These calculated values have been blurred a little, so none is exact

formula  space group  system  method  remark  result
ZB GaAs  -  selenium–vacancy defect pair (SeAs–VGa)  approximate HSE  v_Ga can rearrange into a lower defect  pair binding energy (neutral pair from neutral constituents, positive means attraction) 1.51 eV
diamond cubic Si  -  indium–sodium defect pair (In_Si–Na_i)  approximate HSE  -  pair binding energy (neutral pair from neutral constituents, positive means attraction) 1.83 eV
β-Ga2O3  C2/m  Si on Ga's site next to Si on Ga's site  approximate HSE  -  pair binding energy (Fermi energy at the conduction band edge, positive means attraction) -0.06 eV
4H-SiC  P63mc  B on Si's site next to Sc on Si's site  approximate HSE  -  pair binding energy (neutral pair from neutral constituents, positive means attraction) 0.55 eV